Neural-network predictions for possibly hypothetical materials (not simulated directly):

With ML-HSE, we obtain for Cu on Mg's site in Mg2ZnSe2S (Cmc21) (remark: further charges may be stable) a (0/1+) CTL above the VBM of 0.05 eV.
With ML-DD-RSH-CAM, we obtain for Fr vacancy in FrSc5Se8 (C2/m) (remark: further charges may be stable) a (0/1+) CTL above the VBM of 0.01 eV.
With ML-HSE, we obtain for La on Hg's site in AgHg2AlS4 (I-42m) (remark: further charges may be stable) a (0/1+) CTL above the VBM of 1.56 eV.
Calculations on a H_i center in rhombohedral K4Y3US8 (R-3m) with ML-DD-RSH-CAM (remark: further charges may be stable) yield a (0/1+) CTL above the VBM of 1.30 eV.
Calculations on a P_i center in cubic BP (F-43m) with ML-r2SCAN with HSE06 band edges (remark: further charges may be stable) yield a (0/1+) CTL above the VBM of 0.67 eV.
With ML-DD-RSH-CAM, we obtain for a N_Al center in orthorhombic ScAlN2 (Pna2_1) (remark: further charges may be stable) a (0/1+) CTL above the VBM of 2.29 eV.
With ML-r2SCAN with HSE06 band edges, we obtain for interstitial Sc in Os2Si3 (Pbcn) (remark: further charges may be stable) a (0/1+) CTL above the VBM of 1.32 eV.
Calculations on a Se_Ga center in monoclinic Rb2Ga2TeSe3 (C2) with ML-HSE (remark: further charges may be stable) yield a (0/1+) CTL above the VBM of 0.88 eV.
Calculations on a Sc_Pu center in rhombohedral Li4Sc3PuSe8 (R-3m) with ML-r2SCAN+rVV10 with HSE06 band edges (remark: further charges may be stable) yield a (0/1+) CTL above the VBM of 0.35 eV.
Calculations on W on Ta's site in Ta2GePd3S13 (Pnma) with ML-HSE (remark: further charges may be stable) yield a (0/1+) CTL above the VBM of 0.80 eV.
Calculations on a Ba_Cs center in hexagonal Cs3Sb (P6_3/mmc) with ML-HSE (remark: further charges may be stable) yield a (0/1+) CTL above the VBM of 0.67 eV.
With ML-DD-RSH-CAM, we obtain for a La_Ba center in monoclinic Ba5SrO6 (C2/m) (remark: further charges may be stable) a (0/1+) CTL above the VBM of 4.77 eV.
With ML-HSE, we obtain for a Fe_Sn center in hexagonal SrSn4O9 (P-6c2) (remark: further charges may be stable) a (0/1+) CTL above the VBM of 0.80 eV.
Calculations on a Ba_Cu center in monoclinic LaCuTeS (P2_1/c) with ML-r2SCAN with HSE06 band edges (remark: further charges may be stable) yield a (0/1+) CTL above the VBM of 1.09 eV.
Calculations on a Na_Be center in triclinic Na2BeSiSe3S (P-1) with ML-HSE (remark: further charges may be stable) yield a (0/1+) CTL above the VBM of 0.42 eV.
Calculations on a Ge_P center in triclinic AgP15 (P-1) with ML-HSE (remark: further charges may be stable) yield a (0/1+) CTL above the VBM of 0.04 eV.